compound; theory; remark; work of interfacial separation [J m-2]
P212121 As2O5(100) on R-3m SmSI(0001); ML-r2SCAN+rVV10; this method failed a lab check; 0.19
Cr(100) [Im-3m]/NbP(103) [I41md] junction, lattice match 2; ML-r2SCAN+rVV10; this method failed a lab check; 2.98
ScPO4(110) [I41/amd]/B6As(01-12) [R-3m] junction; ML-r2SCAN+rVV10; this method failed a lab check; 1.31
I4/mmm Ca4P2O(110) on P6/mmm LaGa2(0001); ML-r2SCAN+rVV10; this method failed a lab check; 1.46
Pnma HfSi(210) on F-43m InP(100); ML-r2SCAN+rVV10; this method failed a lab check; 1.84
MgTe2O5(110) [Pbcn]/SiC(100) [F-43m] junction; ML-r2SCAN+rVV10; this method failed a lab check; 3.27
Fm-3m Al(110) on Pna21 BiInO3(110), fit 2; ML-r2SCAN+rVV10; this method failed a lab check; 1.98
V2GaC(0001) [P63/mmc]/Si2N2O(010) [Cmc21] junction; ML-r2SCAN+rVV10; this method failed a lab check; 3.34
Nb3Au(110) [Pm-3n]/Ni3Sn4(20-1) [C2/m] junction, lattice match 3; ML-r2SCAN+rVV10; this method failed a lab check; 3.69
Au2O3(110) [Fdd2]/Ac2O3(0001) [P-3m1] junction; ML-r2SCAN+rVV10; this method failed a lab check; 2.08
La(0001) [P63/mmc]/ZnO2H2(001) [P212121] junction; ML-r2SCAN+rVV10; this method failed a lab check; 2.17
Pm-3m LaAlO3(110) on R-3c LaAlO3(0001); ML-r2SCAN+rVV10; this method failed a lab check; 3.41
BaHCl(001) [P4/nmm]/LaZn5(10-10) [P6/mmm] junction; ML-r2SCAN+rVV10; this method failed a lab check; 0.64
FeAl3Si2(100) [Pbcn]/W(110) [Im-3m] junction, lattice match 2; ML-r2SCAN+rVV10; this method failed a lab check; 4.15
P63/mmc LaSeF(0001) on Fm-3m Li2Se(111); ML-r2SCAN+rVV10; this method failed a lab check; 0.85
AlGa3N4(010) [Cm] [wurtzite (11-20)]/PtO2(110) [Pnnm] junction; ML-r2SCAN+rVV10; this method failed a lab check; 2.07
Hf5Te4(100) [I4/m]/BP(110) [F-43m] junction; ML-r2SCAN+rVV10; this method failed a lab check; 0.97
ZrO2(100) [P42/nmc]/TaRuSb(110) [F-43m] junction; ML-r2SCAN+rVV10; this method failed a lab check; 1.99
In(110) [I4/mmm]/Lu2O3(110) [Ia-3] junction; ML-r2SCAN+rVV10; this method failed a lab check; 0.88
P63mc ZnO(11-20) on R-3 CaMgC2O6(10-11); ML-r2SCAN+rVV10; this method failed a lab check; 0.75
Ta2N(11-2-1) [P-31m]/BaTiO3(100) [Amm2] junction; ML-r2SCAN+rVV10; this method failed a lab check; 2.83
TaN(10-10) [P-6m2]/Ta2Ni(110) [I4/mcm] junction; ML-r2SCAN+rVV10; this method failed a lab check; 4.08
TiSe(10-10) [P63/mmc]/Zr3InN(100) [Pm-3m] junction; ML-r2SCAN+rVV10; this method failed a lab check; 1.98
R-3m NaLuS2(10-14) on P42/mnm TiO2(100); ML-r2SCAN+rVV10; this method failed a lab check; 0.64
Ta2Se(001) [P4/nmm]/Cu3Al(100) [Pmmn] junction; ML-r2SCAN+rVV10; this method failed a lab check; 0.74
Fm-3m La(111) on Fm-3m SrO(100); ML-r2SCAN+rVV10; this method failed a lab check; 0.83
NaInSe2(10-14) [R-3m]/AlF3(10-14) [R-3c] junction; ML-r2SCAN+rVV10; this method failed a lab check; 0.57
Cmc21 SrBi2Ta2O9(100) on P6422 TaSi2(10-11); ML-r2SCAN+rVV10; this method failed a lab check; 2.20
SiO2(101) [I-42d]/Bi2Te2Se(0001) [R-3m] junction; ML-r2SCAN+rVV10; this method failed a lab check; 0.71
SrGeTeO6(0001) [P312]/FeGa3(111) [P42/mnm] junction; ML-r2SCAN+rVV10; this method failed a lab check; 0.91
Ta2O5(100) [C2/c]/Si3N4(10-10) [P31c] junction; ML-r2SCAN+rVV10; this method failed a lab check; 2.42
Pnma Ir2Si(010) on Fd-3m TiW(100) [bcc (100)]; ML-r2SCAN+rVV10; this method failed a lab check; 5.43